CrF$_{3}$Ir$_{2}$Th$_{3}$Ti$_{4}$Zr$_{2}$ (space group P4/nmm), (112) facet
functional: ML-RPBE
RPBE ΔE$_{ads}$(*H): -0.82 eV

Ir$_{2}$RhTa (space group P4/mmm), (113) facet
functional: ML-RPBE
ΔE$_{ads}$(OOH) at the RPBE level: 2.56 eV

Cr5Ge (space group Cm), (221) surface
functional: ML-RPBE
RPBE ΔE$_{ads}$(*H): -0.76 eV

LiCu2SbTe4 (space group I-42m), (112) surface
functional: ML-r²SCAN
DFT-r2SCAN adsorption energy of atomic chlorine: -0.39 eV

Ba$_{3}$P$_{3}$Pd$_{2}$ (space group Cmcm), (011) facet
functional: ML-RPBE
RPBE ΔE$_{ads}$(*H): -0.28 eV

Si$_{2}$Ta (space group Cmcm), (021) facet
functional: ML-RPBE
RPBE ΔE$_{ads}$(*O): -0.87 eV

GaH$_{3}$V$_{3}$ (space group Pm$\bar{3}$n), (310) facet
functional: an ML model of the study of adsorption in HSE06 (starting from r2SCAN's structures)
E$_{ad}$ of H using HSE06: -0.31 eV

Ba6Cu2Al (space group Immm), (001) surface
functional: an ML model of the study of adsorption in HSE06 (starting from r2SCAN's structures)
E$_{ad}$ of H using HSE06: -0.69 eV

Ag$_{3}$Mg$_{3}$Pd$_{2}$ (space group P$\bar{6}$2m), (10$\bar{1}$1) facet
functional: ML-RPBE
RPBE ΔE$_{ads}$(*H): -0.08 eV

B$_{4}$Nb$_{2}$Pd$_{7}$Pt$_{4}$ (space group R3m), (0001) facet
functional: ML-RPBE
RPBE ΔE$_{ads}$(*C): 3.34 eV

Mn$_{2}$O$_{7}$Tl$_{2}$ (space group Fd$\bar{3}$m), (111) facet
functional: ML-RPBE
RPBE ΔE$_{ads}$(*O): 2.88 eV

Ta3Ru2 (space group C2/m), (31-1) surface
functional: an ML model of the study of adsorption in HSE06 (starting from r2SCAN's structures)
ΔE$_{ads}$(CO) at the HSE06 level: -2.44 eV

UCo4Al8 (space group I4/mmm), (110) surface
functional: ML-RPBE
RPBE ΔE$_{ads}$(*O): -1.22 eV

Ni2Ge (space group Pnma), (001) surface
functional: ML-r²SCAN
DFT-r2SCAN adsorption energy of atomic oxygen: 0.55 eV

Cu$_{3}$Ni (space group Pnma), (100) facet
functional: ML-r²SCAN
energy of adsorption of CO (r²SCAN meta-GGA): -1.94 eV

La$_{3}$S$_{5}$Tl (space group P2$_{1}$/m), (10$\bar{1}$) facet
functional: an ML model of the study of adsorption in HSE06+D4 (starting from r2SCAN's structures)
E$_{ads}$ of CO (HSE06+D4): -0.45 eV

Ni3SbSnS2 (space group R-3m), (0001) surface
functional: ML-RPBE
ΔE$_{ads}$(CO) at the RPBE level: -0.30 eV

Mo$_{3}$Sn (space group Pm$\bar{3}$n), (110) facet
functional: ML-RPBE
RPBE ΔE$_{ads}$(*C): 1.21 eV

B$_{3}$Ba$_{4}$LiN$_{6}$ (space group Im$\bar{3}$m), (110) facet
functional: ML-r²SCAN
energy of adsorption of CO (r²SCAN meta-GGA): -1.24 eV

CaErGe$_{2}$Ni$_{3}$ (space group Pmma), (001) facet
functional: ML-r²SCAN
DFT-r2SCAN adsorption energy of atomic hydrogen: -0.74 eV

B$_{3}$TiW (space group R$\bar{3}$m), (11$\bar{2}$6) facet
functional: ML-RPBE
RPBE ΔE$_{ads}$(*H): -0.64 eV

As$_{2}$CeK$_{2}$O$_{6}$ (space group P$\bar{3}$m1), (0001) facet
functional: ML-RPBE
RPBE ΔE$_{ads}$(*C): 4.80 eV

AsNa$_{2}$Nd$_{2}$P$_{3}$S$_{12}$ (space group P3m1), (11$\bar{2}$0) facet
functional: ML-RPBE
RPBE ΔE$_{ads}$(*H): 0.51 eV

LaY4Al (space group P4/mmm), (100) surface
functional: an ML model of the study of adsorption in HSE06 (starting from r2SCAN's structures)
E$_{ad}$ of H using HSE06: -1.08 eV

FeNb$_{4}$Sc$_{8}$ (space group P6$_{3}$/mmc), (0001) facet
functional: ML-r²SCAN
energy of adsorption of OH (r²SCAN meta-GGA): -2.78 eV

Zn2InN (space group Pmc21), (010) surface
functional: ML-r²SCAN
DFT-r2SCAN adsorption energy of atomic hydrogen: -0.26 eV

BBiMnY$_{2}$ (space group P2/c), (11$\bar{1}$) facet
functional: an ML model of the study of adsorption in HSE06+D4 (starting from r2SCAN's structures)
energy change on carbon adsorption using the HSE06 hybrid functional with Grimme's D4 dispersion: 1.89 eV

Mg$_{16}$Sc$_{7}$Sn$_{8}$Zr (space group I4/mcm), (101) facet
functional: an ML model of the study of adsorption in HSE06 (starting from r2SCAN+rVV10's structures)
E$_{ad}$ of S using HSE06: -3.11 eV

O$_{3}$TaZr$_{2}$ (space group Pnma), (011) facet
functional: an ML model of the study of adsorption in HSE06 (starting from r2SCAN's structures)
ΔE$_{ads}$(COOH) at the HSE06 level: -2.48 eV

Mg8Al9Ag2Sn3Ge6 (space group R-3m), (0001) surface
functional: ML-RPBE
ΔE$_{ads}$(NH) at the RPBE level: 0.04 eV

GeNi$_{2}$Rh$_{6}$Sn$_{4}$Sr$_{3}$ (space group C2/m), (31$\bar{1}$) facet
functional: an ML model of the study of adsorption in HSE06+D4 (starting from r2SCAN's structures)
E$_{ads}$ of OH (HSE06+D4): -1.06 eV

HfIrMgRh (space group F$\bar{4}$3m), (210) facet
functional: ML-RPBE
RPBE ΔE$_{ads}$(*H): -0.72 eV